Estimates, from a fitted model

Table. ML-estimated elastic constant C33 [gigapascals].
TbAgPd, 139
Ni2Pd3, 225
CeMg2, 66
GeO (germanium monoxide), 58
LuNi2Ga2C, 220
RbInTe2, 49.1
ZrRu2Si2, 335
RbLiHgSeO5, 68
Mn3.21Sn0.79, 165
HoMn2B2C, 300
TlS3, 41.3
ErCo2Si2C, 288
PdSc2, 129
Ni0.99Pt0.01S, 207
Pd5Si3, 237
La1.76Sr0.24CuO4, 251